La₆Ge₂SiSe₃ (C2/m) by ML-r2SCAN+rVV10 -> E_f -1.64 eV per atom
Ba₄HfO₆ (R3̄c), temperature: 300 K by ML-r2SCAN -> isotopically pure lattice thermal conductivity 2.23 W m⁻¹ K⁻¹
TlErS₂(0001) (R3̄m) covered by GaSe(0001) (P6̄m2) by ML-r2SCAN+rVV10 with HSE06 band edges (remark: 4f levels left out) -> valence band lineup (GaSe measured from TlErS₂) -1.29 eV
amorphous Ge23As18Sb10Te49 by ML-r2SCAN with HSE06's shift (remark: a learned potential made the glass; this method failed a lab check) -> estimated Tauc optical gap 0.59 eV
Mg2Ta2NbZn4N9 (P2) by ML-r2SCAN -> ε_inf 6.14
PbTi₀.₇₅Zr₀.₂₅O₃/SrSnO₃, strained to BaHf₀.₇₅Ti₀.₂₅O₃ (001) by an ML model of a dielectric-dependent hybrid + SOC (remark: this method failed a lab check) -> valence band lineup (PbZr₀.₂₅Ti₀.₇₅O₃ measured from SrSnO₃) 1.49 eV
BaSc2S4 (Pnma) by ML-evGW0 -> estimated band gap 2.96 eV
MnIrO₄ (C2/m) by ML-r2SCANh -> estimated band gap 0.58 eV